A fitted model's guesses (not calculations).

compound & symmetry & functional & ħω_p [eV] \\
\hline
SrAgBi$_{2}$ & P4/nmm & ML-r²SCAN+rVV10 & 4.51 \\
Y$_{4}$C$_{2}$O & C2/m & ML-DFT (r2SCAN) & 2.26 \\